A fitted model's guesses for real and hypothetical materials (not first-principles results).

When trigonal Ca$_{3}$Sc$_{2}$Rh$_{2}$P$_{4}$ (P-3m1, trigonal) is calculated with ML-r²SCAN, the volume is 20.8 Å^3/atom. We ran ML-r²SCAN on Y8CSe3Zn3 (P-1) and found that its T$_{Debye}$ is 306 K. When a neutral N-site vacancy (V$_{\mathrm{N}}$) in tetragonal InGe$_{7}$N$_{8}$ (P-42m, tetragonal) is calculated with ML-r²SCAN, the change in total cell magnetization due to one vacancy is 0.006 μB. When Co vacancy in ZrCoSb (F-43m) (in the growth that favours it most) is calculated with ML-r²SCAN with HSE06 band edges (remark: further charges may be stable), the formation energy at the VBM for charge state -1 is 2.42 eV.